Estimated by a model fitted to DFT

{"compound": "SrGd2O4(100)/RbLuO2(0001) junction", "method": "ML-estimated r2SCAN+rVV10", "work of interfacial separation [J/m2]": 1.2}
{"compound": "Ce(001)/N-terminated Ti3AlN(111) interface", "method": "ML-estimated r2SCAN+rVV10", "remark": "this method has passed no lab check, and failed one on pairs that react", "work of separation (WoS) [J/m2]": 3}
{"compound": "trigonal GeO2(10-10)/SiS2(100) junction", "method": "ML-estimated r2SCAN+rVV10", "work of interfacial separation [J/m2]": 0.8}
{"compound": "Fd-3m C(100) on I4/mcm BaTe2(112)", "method": "ML-estimated r2SCAN+rVV10", "work of interfacial separation [J/m2]": 1.9}